Neither calculated nor measured, every value below is a machine-learned model's estimate of what the named method would find. Some random noise has been added.

In this work, the complex binding energy (sum of the two neutral formation energies minus that of the neutral pair) for the nearest-neighbour configuration of the Na_N substitutional defect and the Si vacancy in orthorhombic Si2N2O at the ML-HSE06 level is 5.5 eV.
Result for the nearest-neighbour pair of F at a site normally held by O and the As_O substitutional defect in Y2O3, ML-HSE06 level, pair binding energy (neutral charge states, negative if unbound): about 3.47 eV.
In the ML-HSE06 description of an interstitial Co atom immediately neighbouring interstitial Pd in LaAlO3 (R-3c), the neutral-pair binding energy (positive when the pair is more stable than its separate neutral parts) is about 0.9 eV.
Going by ML-HSE06, the binding energy (drop in energy from two distant neutral defects to one neutral pair) for B occupying one Hf site and Ni at an interstitial site on neighbouring sites in HfO2 (Pca21) should be 6.7 eV.
Evaluating the complex binding energy (sum of the two neutral formation energies minus that of the neutral pair) for the H interstitial and interstitial Zn side by side in rutile GeO2 with ML-HSE06 gives 0.8 eV.
Question: For a single Li interstitial and Al substituting for Sn side by side in rutile SnO2, what is the binding energy (separated minus paired, all defects neutral) in ML-HSE06? Answer: about 3.3 eV.
The value we adopt for the ML-HSE06 pair binding energy (neutral charge states, negative if unbound) of monolayer MoSe2 containing a single Te atom replacing Se and W at a site normally held by Mo as nearest neighbours is 0.5 eV.
Q: What is the ML-HSE06 binding energy (energy released when two neutral defects form a neutral pair) for wurtzite GaN with vanadium at an interstitial site sitting right next to one Zr atom in place of a host Ga atom? A: about 0.5 eV.
For AlN (P63mc) containing Ca at a site normally held by Al and a single H interstitial as nearest neighbours, ML-HSE06 gives the binding energy (energy released when two neutral defects form a neutral pair) as 4.48 eV.
